Estimated by a model fitted to DFT

According to ML-estimated r2SCAN+rVV10, ZrCoBi(110) [F-43m] with a SrNb2O6(010) [P2_1/c] overlayer has a work of separation of 1.5 J/m². At the ML-estimated r2SCAN+rVV10 level, Fm-3m ScB12(100) on Pm-3m NdCd(100) shows a work of separation of 4.2 J/m². At the ML-estimated r2SCAN+rVV10 level, AgCuS(001) [Cmcm] with a PtTe2(0001) [P-3m1] overlayer (remark: this method failed a lab check: work of separation) shows a work of separation of 0.7 J/m². At the ML-estimated r2SCAN+rVV10 level, LiZnP(110) [F-43m] with a Bi2O2Se(103) [I4/mmm] overlayer shows a work of separation of 0.8 J/m². According to ML-estimated r2SCAN+rVV10, GaPO4(0001) [P3_121] with a Ga2O3(0001) [R-3c] overlayer has a work of separation of 2.7 J/m². According to ML-estimated r2SCAN+rVV10, P-62m Pd2Si(10-10) on Cmcm ZrGe2(010) has a work of separation of 2.8 J/m². At the ML-estimated r2SCAN+rVV10 level, P4/mmm K2PdCl4(001) on Fm-3m NaH(100) shows a work of separation of 0.2 J/m². According to ML-estimated r2SCAN+rVV10, Pm-3m NbRh3(110) on C2/m Nb2Se(100) has a work of separation of 3.2 J/m².